These calculated values have been blurred a little, so none is exact

When Si hopping between interstitial positions in bixbyite Y2O3 (net charge +4) is calculated with approximate r²SCAN, the energy barrier for three-dimensional migration is 3.31 eV.

We ran approximate r²SCAN on F migration by the interstitial mechanism in TiC (Fm-3m) (rock-salt) and found that its energy barrier for three-dimensional migration is 4.35 eV.

When Sn hopping between interstitial positions in orthorhombic YF3 (net charge 0) is calculated with approximate r²SCAN, the migration barrier along [0 1 0] is 0.22 eV.

We ran approximate r²SCAN on Mn hopping between interstitial positions in rutile SnO2 (triply positive, unpaired electrons: 4) and found that its migration barrier along [0 0 1] is 0.77 eV.

When Al hopping between interstitial positions in ordered crystalline InGaZnO4 (triply positive) is calculated with approximate HSE06 (remark: r2SCAN's barrier changed by +0.46 eV from the smaller supercell to the larger, so it may not be converged in the cell's size; In r2SCAN a form with the displaced host atom further from the guest, or the host further rearranged, lies up to 0.2 eV below the lowest compact form), the migration barrier along [0 1 0] is 2.08 eV.

When Pt hopping between interstitial positions in corundum Al2O3 (net charge 0) is calculated with approximate r²SCAN (remark: r2SCAN's barrier changed by +0.32 eV from the smaller supercell to the larger, so it may not be converged in the cell's size), the energy barrier for three-dimensional migration is 1.13 eV.

When diffusion of the Ge_Al-V_Al complex in AlN (doubly negative) is calculated with approximate r²SCAN, the barrier to migration along the (0 0 1) plane is 2.5 eV.

When Li hopping between interstitial positions in zinc-blende ZnS (singly positive) is calculated with approximate r²SCAN, the energy barrier for three-dimensional migration is 0.81 eV.